Estimated by a model fitted to DFT

cubic Ni3Si(111) on cubic Ta(100) was studied in surrogate r²SCAN+rVV10, where its work of separation equals 4.58 J/m².
cubic VTc(110) on cubic NiSi2(110) was studied in surrogate r²SCAN+rVV10, where its work of separation equals 4.28 J/m².